# Surrogate-model predictions for possibly hypothetical materials (not calculations)

formula & symmetry & system & functional & work function [eV] \\
\hline
Al6InN & R-3 & (10-17) surface & ML-r2SCAN & 4.02 \\
YPd$_{2}$Au(105) & P4/mmm & - & ML-r2SCAN & 4.01 \\
Co$_{5}$Ge$_{3}$(11-22) & P6$_{3}$/mcm & - & ML-PBEsol & 4.72 \\
Ta$_{3}$Nb$_{6}$Pt(102) & P2$_{1}$/m & - & ML-r2SCAN & 4.07 \\